compound  symmetry  theory  onset of direct absorption at 10 per μm [eV]
AgAuGa₂S₄  No. 82  ML-r2SCAN+rVV10 shifted to the HSE06 gap  2.92
ScAlSiO₅  No. 15  ML-r2SCAN shifted to the HSE06 gap  7.00
cubic potassium metaaluminate  -  ML-r2SCAN shifted to the HSE06 gap  7.15
Sr₂Cu₃O₄Cl₂  No. 139  ML-r2SCAN shifted to the HSE06 gap  3.52
Nb₃O₇Br  No. 62  ML-r2SCAN shifted to the HSE06 gap  3.35
Ca₂Cr₂GdCu₃O₈  No. 123  ML-r2SCAN shifted to the HSE06 gap  2.79
HfScBi₃O₈  No. 13  ML-r2SCAN shifted to the HSE06 gap  4.08
Rb₃AcU₂O₉  No. 164  ML-r2SCAN shifted to the HSE06 gap  4.58
Ba₃ZnCa₂S₉  No. 164  ML-r2SCAN+rVV10 shifted to the HSE06 gap  3.26
B₂CrTi₃(PO₄)₆  No. 146  ML-r2SCAN+U shifted to the HSE06 gap  1.93
CrV(MoO4)2  C2/m  ML-r2SCAN+U shifted to the HSE06 gap  1.87
ZnSnO3  Imma  ML-r2SCAN shifted to the HSE06 gap  4.54
PbLaAlSe4  P21/m  ML-r2SCAN+rVV10 shifted to the HSE06 gap  3.13
CuSbCl₄  No. 33  ML-r2SCAN+rVV10 shifted to the HSE06 gap  3.39
KBiMgTe₃  No. 11  ML-r2SCAN+rVV10 shifted to the HSE06 gap  2.42
AgYSe₂  No. 166  ML-r2SCAN+rVV10 shifted to the HSE06 gap  3.16
RbTl₂BrF₂  No. 11  ML-r2SCAN+rVV10 shifted to the HSE06 gap  4.31
Hg₃GeSe₂F₆  No. 164  ML-r2SCAN+rVV10 shifted to the HSE06 gap  4.51
Y₂Tl₂Te₂CO₁₃  No. 5  ML-r2SCAN shifted to the HSE06 gap  4.77
C₂H₈Br₃NSn  No. 33  ML-r2SCAN+rVV10 shifted to the HSE06 gap  4.31
Sr₅NdSn₆BiO₁₅  No. 148  ML-r2SCAN shifted to the HSE06 gap  2.95
Eu(BH4)2  P61  ML-r2SCAN shifted to the HSE06 gap+SOC  3.47
Na₄Cu₂S₃  No. 88  ML-r2SCAN shifted to the HSE06 gap  3.94
O13H18N4S  P-1  ML-r2SCAN+rVV10 shifted to the HSE06 gap  6.73
gallium oxide bromide  No. 59  ML-r2SCAN+U+rVV10 shifted to the HSE06 gap  5.41
Rb₂PrCl₅  No. 62  ML-r2SCAN+rVV10 shifted to the HSE06 gap  6.47
Li₁₀SbAuF₁₂  No. 9  ML-r2SCAN shifted to the HSE06 gap  3.01
Sr₅SnBi₂Rh₂O₁₂  No. 44  ML-r2SCAN shifted to the HSE06 gap+SOC  2.43
AgGa2Te3I  Cm  ML-r2SCAN+rVV10 shifted to the HSE06 gap  2.45
BaCaPBr  No. 160  ML-r2SCAN shifted to the HSE06 gap+SOC  2.55
SbHP₄O₁₂  No. 2  ML-r2SCAN shifted to the HSE06 gap  6.04
K3BSi2O7  P63/mmc  ML-r2SCAN shifted to the HSE06 gap  8.21